Machine-learning estimates, not calculations

According to ML-HSE06, hafnium on the oxygen site paired with an extra, interstitial nickel atom in monoclinic HfO2 has an energy released by the reaction Hf_O(+4) + Ni_i(0) → Hf_O–Ni_i(+4) of 1.17 eV.

According to ML-estimated HSE06, the nearest-neighbour pair of the Si monovacancy and one C atom in place of a host O atom in α-quartz SiO2 has a binding energy of the -1 complex of 6.52 eV.

At the surrogate HSE06 level, one Be atom in place of a host Hf atom and Ti occupying one Zr site on neighbouring sites in HfZrO4 in Pc (an ordered alloy) shows an energy released by the reaction Be_Hf(-2) + Ti_Zr(0) → Be_Hf–Ti_Zr(-2) of 0.3 eV.

According to ML-estimated HSE06, the first-neighbour pair formed by substitutional Be on the Ga site and W substituting for In in InGaZnO4 in P2/m (an ordered alloy) has a Fermi-level-dependent binding energy at mid-gap of 1.05 eV.

According to estimated HSE06, Sn on the Al site beside Sb on the Al site in wurtzite AlN in P63mc (remark: shallow levels aren't counted) has a +3/+1 ionization level above the VBM of 2.97 eV.

At the surrogate r2SCAN level, interstitial Cr in the +3 charge state in Si3N4 (β-phase) shows a hopping barrier for long-range diffusion of 0.6 eV.

At the ML-estimated HSE06 level, Hf on B's site next to Ta on B's site in cubic BAs in F-43m (remark: shallow levels aren't counted) shows a +1/0 ionization level above the VBM of 1.81 eV.

At the ML-HSE06 level, Ti replacing an Al atom next to an extra, interstitial F atom in α-Al2O3 in R-3c shows a binding energy (positive if they attract) (between neutral defects) of 3.3 eV.

At the surrogate r²SCAN level, vanadium migration by the interstitial mechanism in SiC in F-43m (3C, charge +1) shows a migration barrier of 2.84 eV.

According to ML-HSE06, Cr at an interstitial site immediately neighbouring the Ag-on-Si substitution in silicon has a binding energy for all-neutral constituents of 1.76 eV.

According to ML-predicted HSE06, a complex of silver in place of one indium atom and a Ta_In substitution in zinc-blende InP has a binding energy (positive if they attract) (Fermi level at mid-gap) of 1.16 eV.

At the ML-HSE06 level, a nearest-neighbor pair of a Na interstitial and a Be atom at an interstitial site in diamond shows a binding energy (positive if they attract) (between neutral defects) of 0.97 eV.

At the ML-estimated HSE06 level, one Re atom in place of a host La atom immediately neighbouring the Zn_La substitutional defect in A-La2O3 (remark: shallow levels aren't counted) shows a +5/+4 ionization level above the VBM of 0.32 eV.

According to ML-estimated HSE06, P on the O sublattice immediately neighbouring a single Mg atom replacing Ga in β-Ga2O3 in C2/m (remark: shallow levels aren't counted) has a transition level above valence band (+5/+4) of 0.82 eV.

According to ML-predicted HSE06, the Nb_Ti substitutional defect in the first coordination shell of substitutional S on the O site in anatase TiO2 in I41/amd has a binding energy (positive if they attract) (Nb_Ti(+1) + S_O(+6) → Nb_Ti–S_O(+7)) of -0.55 eV.

At the estimated HSE06 level, Sn on the Ge site beside a Cd_Ge substitution in zinc-blende SiGe (an ordered alloy) shows a binding energy (attraction positive) for Cd_Ge(-1) + Sn_Ge(0) → Cd_Ge–Sn_Ge(-1) of 0.09 eV.

According to ML-estimated r2SCAN, vacancy-mediated Re_Ga (V_Ga partner) in charge state +1 in GaP in F-43m (zinc-blende) has a rate-limiting migration barrier of 2.5 eV.

At the ML-HSE06 level, Cl in place of one N atom next to interstitial Cr in wurtzite GaN in P63mc shows a binding energy (Fermi level at the conduction band's bottom) of 0.53 eV.

At the estimated DFT-HSE06 level, the vanadium interstitial neighboring substitutional F on the As site in zincblende GaAs in F-43m shows a binding energy of the complex ((F<sub>As</sub>–vanadium<sub>i</sub>)<sup>+3</sup> formed from F<sub>As</sub><sup>+2</sup> + vanadium<sub>i</sub><sup>+1</sup>, positive means attraction) of 0 eV.

According to ML-HSE06, the Ga_Si-Ni_Si complex in orthorhombic Si2N2O has a E_B (neutral) of 0.52 eV.

According to estimated HSE06, Ti substituting for In beside Mo substituting for In in cubic In2O3 has a binding energy of the +2 complex of -0.29 eV.

According to surrogate HSE06, Be interstitial in the +2 charge state in Y3Al5O12 in Ia-3d (garnet) has a diffusion barrier of 0.85 eV.

According to ML-estimated HSE06, Fe on Sc's site next to W on Sc's site in bixbyite Sc2O3 (remark: shallow levels aren't counted) has a transition level for 0/-1 relative to the VBM of 4.82 eV.

At the surrogate HSE06 level, a single In atom replacing Be adjacent to the Cl interstitial in wurtzite BeO in P63mc (remark: shallow levels aren't counted) shows a -2/-4 transition level relative to the CBM (downward) of 0.41 eV.

At the ML-HSE06 level, Zr(i) in the +2 charge state in AlAs in F-43m (zinc-blende) shows a kinetic barrier to long-range diffusion of 1.93 eV.

At the estimated HSE06 level, the +2 state of the interstitial Fe atom in SnO in P4/nmm (tetragonal) shows a hopping barrier for long-range diffusion of 0.51 eV.

At the estimated r2SCAN level, Mn(Y) diffusing via V(Y) carrying total charge -4 in bixbyite Y2O3 shows a migration energy of 2.27 eV.

According to ML-HSE06, the Ge-on-O substitution immediately neighbouring the Cd-on-Ge substitution in alpha-quartz GeO2 in P3121 has a binding energy of the +4 complex of 6.7 eV.

According to ML-predicted HSE06, substitutional Al on the Zn sublattice next to a C_i interstitial in zinc-blende ZnS (remark: shallow levels aren't counted) has a transition level below conduction band (+1/0) of 1.52 eV.

According to ML-HSE06, the C_Sn substitutional defect with the Ti_Sn substitutional defect as its nearest neighbour in rutile SnO2 (remark: shallow levels aren't counted) has a E_C − ε(+2/+1) of 2.48 eV.

According to surrogate HSE06, Si on Hf's site next to interstitial Cu in zircon-type HfSiO4 (remark: shallow levels aren't counted) has a ε(+2/+1) − E_V of 2.41 eV.

At the surrogate r2SCAN level, Sn(Mg) diffusing via V(Mg) in the -2 charge state in rock-salt MgO shows a migration barrier of 2.47 eV.